Calculated results with some random noise added

A carbon–carbon defect pair (C_O–C_O) in monoclinic gallium oxide was studied in approximate DFT-HSE06, where its (1+/1-) CTL above the VBM equals 2.51 eV.
Within approximate DFT-HSE06, Sr on Hf's site next to interstitial Li in monoclinic HfO2 (P21/c) (remark: the host may rearrange around Sr_Hf–Li_i(+2); a lower state of Sr_Hf–Li_i(+2) may be missing; the host may rearrange around Sr_Hf–Li_i(+1)) is found to have a (2+/1+) CTL above the VBM of 0.1 eV.
An yttrium–tungsten defect pair (Y_Hf–W_Hf) in ordered Hf0.5Zr0.5O2 (Pc, no. 7) (chemically ordered alloy) was studied in approximate DFT-HSE06, where its (1-/2-) CTL above the VBM equals 4.81 eV.
Within approximate DFT-HSE06, a vacancy–lanthanum defect pair (V_O–La_Al) in sapphire (alumina) is found to have a (2+/1+) CTL above the VBM of 4.2 eV.
A germanium–gold defect pair (Ge_Si–Au_Si) in diamond cubic silicon was studied in approximate DFT-HSE06, where its (0/1-) CTL above the VBM equals 1.37 eV.
Si on Ga's site next to interstitial N in wurtzite GaN (P63mc) was studied in approximate DFT-HSE06, where its (1+/0) CTL above the VBM equals 2.16 eV.
Within approximate DFT-HSE06, an yttrium–oxygen divacancy (V_Y–V_O) in cubic yttrium oxide (Ia-3, no. 206) (remark: at or just beyond a band edge in HSE06) is found to have a (3-/4-) CTL above the VBM of 6.31 eV.